Estimated by a model fitted to DFT

1. TiS$_3$(001) (P2$_1$/m)/RbAlF$_4$(100) (P4/mbm) interface: surrogate r2SCAN+rVV10 separation work 0.2 J/m2
2. Fm-3m TaN(100) on P42/mnm FeGa3(001): surrogate r2SCAN+rVV10 (remark: this method failed a lab check: work of separation) separation work 2.3 J/m2
3. Ti-terminated Ti$_2$SnC(0001) with a Ti(0001) overlayer: surrogate r2SCAN+rVV10 (remark: this method has passed no lab check, and failed one on pairs that react) ideal work of separation (W$_{sep}$) 4.4 J/m2
4. Ru(10-10) (P6$_3$/mmc)/Ti$_2$Se(110) (Pnnm) interface: surrogate r2SCAN+rVV10 separation work 4.7 J/m2
5. NiAs(10-11) (P6$_3$/mmc)/LaH$_2$(111) (Fm-3m) interface: surrogate r2SCAN+rVV10 separation work 2.3 J/m2
6. TaNi$_2$(001) (I4/mmm)/Zn(0001) (P6$_3$/mmc) interface: surrogate r2SCAN+rVV10 separation work 3.2 J/m2
7. ZrIr$_3$(100) (Pm-3m)/MgAu(111) (Pm-3m) interface: surrogate r2SCAN+rVV10 separation work 3.5 J/m2
8. ZnSe(100) (F-43m)/Sb$_2$Se$_3$(100) (Pnma) interface: surrogate r2SCAN+rVV10 separation work 0.4 J/m2
9. FeSn(20-21) (P6/mmm)/HfO$_2$(010) (Pbca) interface: surrogate r2SCAN+rVV10 (remark: this method failed a lab check: work of separation) separation work 1 J/m2
10. Nb$_3$Si$_2$(110) (P4/mbm)/Mo$_3$B$_2$(201) (P4/mbm) interface: surrogate r2SCAN+rVV10 separation work 4.7 J/m2
11. Ta(110) on SiO2(001) (α-cristobalite structure): surrogate r2SCAN+rVV10 (remark: this method failed a lab check: a work of adhesion's change between two substrates) ideal work of separation (W$_{sep}$) 3 J/m2
12. ZnAl$_2$O$_4$(110) (Fd-3m)/ZnGeN$_2$(010) (Pna2$_1$) interface: surrogate r2SCAN+rVV10 separation work 2 J/m2
13. TaSi$_2$(10-10) (P6$_4$22)/BiNbO$_4$(110) (Pnna) interface: surrogate r2SCAN+rVV10 (remark: this method failed a lab check: work of separation) separation work 2.5 J/m2
14. Fm-3m Ni(100) on Cmcm ZrGe2(021): surrogate r2SCAN+rVV10 separation work 3.1 J/m2
15. TiAl-terminated Ti$_3$AlC(001) with a W(110) overlayer: surrogate r2SCAN+rVV10 (remark: this method has passed no lab check, and failed one on pairs that react) ideal work of separation (W$_{sep}$) 4.2 J/m2
16. ScSe(100) (Fm-3m)/Li$_2$O(111) (Fm-3m) interface: surrogate r2SCAN+rVV10 (remark: this method failed a lab check: work of separation) separation work 0.5 J/m2
17. P42/mnm CoF2(110) on Fm-3m KCl(110): surrogate r2SCAN+rVV10 separation work 0.5 J/m2
18. LaMg(111) (Pm-3m)/Ba$_5$Ta$_4$O$_{15}$(0001) (P-3m1) interface: surrogate r2SCAN+rVV10 (remark: this method failed a lab check: work of separation) separation work 2 J/m2
19. Ta$_5$B$_6$(010) (Cmmm)/Hf$_3$AlN(001) (Cmcm) interface: surrogate r2SCAN+rVV10 separation work 4.5 J/m2
20. Pm-3m YB6(111) on I41/amd Sn(110): surrogate r2SCAN+rVV10 separation work 1 J/m2
21. YB$_4$(110) (P4/mbm)/CaF$_2$(111) (Fm-3m) interface: surrogate r2SCAN+rVV10 (remark: this method failed a lab check: work of separation) separation work 1.1 J/m2
22. P4mm BaTiO3(100) on Fd-3m ZnGa2O4(100): surrogate r2SCAN+rVV10 separation work 2 J/m2
23. AuZn(111) (Pm-3m)/GaSb(111)A (F-43m) interface: surrogate r2SCAN+rVV10 (remark: this method failed a lab check: work of separation) separation work 1.4 J/m2
24. Pm-3n Nb3Ge(111) on P63/mmc MoS2(0001): surrogate r2SCAN+rVV10 (remark: this method failed a lab check: work of separation) separation work 1.4 J/m2
25. I4/mcm CuAl2(110) on P6/mmm LaZn5(0001): surrogate r2SCAN+rVV10 separation work 2.5 J/m2
26. NdMg$_2$(110) (Fd-3m)/Au(100) (Fm-3m) interface: surrogate r2SCAN+rVV10 separation work 3 J/m2
27. AlTaO$_4$(010) (Pbcn)/ScPdSb(110) (F-43m) interface: surrogate r2SCAN+rVV10 separation work 1.2 J/m2
28. Zr$_3$Te(100) (I-4)/Ca(110) (Fm-3m) interface: surrogate r2SCAN+rVV10 separation work 1.6 J/m2
29. TmIn$_3$(100) (Pm-3m)/Hf$_3$AlN(010) (Cmcm) interface: surrogate r2SCAN+rVV10 separation work 3.2 J/m2
30. TaN-terminated Ta$_2$N(−12−11) with a RuAl(110) overlayer: surrogate r2SCAN+rVV10 (remark: this method has passed no lab check, and failed one on pairs that react) ideal work of separation (W$_{sep}$) 4.4 J/m2
31. Al(111) (Fm-3m)/BaO$_2$(001) (I4/mmm) interface: surrogate r2SCAN+rVV10 (remark: this method failed a lab check: work of separation) separation work 3.3 J/m2
32. Ni$_2$Si(101) (Pnma)/WC(10-11) (P-6m2) interface: surrogate r2SCAN+rVV10 separation work 4.4 J/m2